These calculated values have been blurred a little, so none is exact

A Sb atom occupying a Si site next to a vacancy on the Si site in diamond cubic Si (Fd-3m) was studied in approximate HSE06, where its ε(+1/0) referenced to the valence band edge equals -0.16 eV.

Si on C's site next to interstitial O in 4H-SiC (P63mc) was studied in approximate HSE06, where its charge-conserving binding energy for Si_C(0) + O_i(-2) → Si_C–O_i(-2) equals -0.53 eV.

A complex of an interstitial Li atom and a single Fe atom replacing Ga at nearest-neighbour separation in β-Ga2O3 (C2/m) was studied in approximate HSE06, where its pair binding energy at total charge +2 equals -0.35 eV.

A single Ca atom replacing Al next to the C_Al substitutional defect in corundum (Al2O3) was studied in approximate HSE06, where its +1/0 charge-state transition energy above the VBM equals 1.01 eV.